At the ML-r²SCAN+rVV10 level, amorphous Se0.34Te0.26Sb0.22Ge0.18 (remark: a learned potential made the glass) shows an energy of formation of -0.09 eV/atom.